{"compound": "tetragonal Sr₂NiAg₄In₃", "space_group": "P-4m2, no. 115", "method": "ML-DFT-r2SCAN", "LSPR quality factor −ε′/ε″ (λ = 633 nm)": 1.17}
{"compound": "triclinic BiAuCl₆", "space_group": "P-1, no. 2", "method": "ML-r2SCAN+rVV10", "bulk modulus [GPa]": 16}
{"compound": "AgNiAlF6", "space_group": "P-31c", "method": "ML-r2SCAN+U", "F_vib(100 K) [meV per atom]": 53.5}
{"compound": "orthorhombic TlSrBr₂Cl", "space_group": "Cmcm, no. 63", "method": "ML-r2SCAN+rVV10 shifted to the HSE06 gap", "refractive index at 589 nm for light polarized along c": 1.95}
{"compound": "orthorhombic CaSc₂Au₄In", "space_group": "Pmm2, no. 25", "method": "ML-DFT-r2SCAN", "largest principal plasma frequency [eV]": 4.25}
{"compound": "orthorhombic Bi(SeO₃)Br", "space_group": "Pnma, no. 62", "method": "ML-r2SCAN shifted to the HSE06 gap", "threshold energy for direct absorption of 10 per micrometer [eV]": 4.77}
{"compound": "La3Pt2Ga4", "space_group": "C2/m", "method": "ML-DFT-r2SCAN", "E_coh with spin-orbit coupling [eV per atom]": 4.64}
{"compound": "monoclinic Ba₆Li₂Zn₁₀GeIr₃", "space_group": "Cm, no. 8", "method": "ML-DFT-r2SCAN", "theoretical density [g cm⁻³]": 6.60}